Surrogate-model predictions

formula & method & remark & work of separation [J/m²] \\
\hline
Hf$_5$Al$_3$N(0001) [P6$_3$/mcm]/tantalum disilicide (0001) [P6$_4$22] stack & ML-r2SCAN+rVV10 & - & 3.86 \\
ruthenium(0001) [P6$_3$/mmc]/NbIr(101) [P4/mmm] stack & ML-r2SCAN+rVV10 & - & 5.08 \\
radium(110) [Im$\bar{3}$m]/molybdenum phosphide (10$\bar{1}$0) [P$\bar{6}$m2] stack & ML-r2SCAN+rVV10 & - & 2.13 \\
Fm-3m Co(100) on C2/c CaGa4O7(110) & ML-r2SCAN+rVV10 & this method failed a lab check: work of separation & 1.65 \\